Formula & Symmetry & System & Functional & Migration energy ΔE$_m$ [eV] \\
\hline
Ca$_2$Ti$_7$O$_{16}$ & R-3, rhombohedral & calcium vacancy hopping, ion charge: 2, path: the easiest & ML-r2SCAN on a learned potential's paths & 1.2 \\